Estimates, from a fitted model

# ML-estimated thermal conductivity [W/mK]; ML-estimated coefficient of linear thermal expansion [10⁻⁶/K]; ML-estimated highest zone-center phonon frequency [cm⁻¹]; ML-estimated nanoindentation hardness [HV]
CdAgLaAs2 = 1.5 13.4 196 257
ScSbS4 = 1.9 12.8 408 208
Hf2LaKSi6 [Pm-3m] = 15 11.6 427 708
BrLiO3 = 1.4 43.2 823 261
Pr4CaO7 = 1.8 11.8 587 805
GaGeSe = 11 9.1 316 283
TbCu2P2 = 18 12.8 352 454
Ca0.93Ni0.07SiO3 = 3.4 9.7 1088 698
MnPbSO6 = 1.8 11.1 1097 356
Sn7SrP10 = 1.9 12.4 339 379
AgAl4O6F = 4.8 6.6 906 1117
Rb5Cs10Sb3Te3S12 = 0.41 29.0 342 90
Ag6RuO4(SeO4) = 0.9 14.8 758 246
AgP3Si2 [C2/c] = 4.5 6.7 537 696
Bi1.028Zn0.1Se2 = 0.69 15.1 210 111
Ga2BaSiSe6 = 0.65 11.2 447 426
Pr2Na3F9 = 2.1 21.0 443 207
Sb2Te2.93O0.07 = 1.1 17.3 194 70
Rh2CrK2O7 = 2.7 18.0 809 499
Sn3BiB3O12 = 3.5 7.5 1239 919
SrBe2As2 = 9 11.3 512 639
YCsSe2 = 1.8 16.1 194 171
CoSc2S4 = 3.2 10.0 375 454
ordered Cs0.5Na1.5Pt = 4.5 31.1 223 128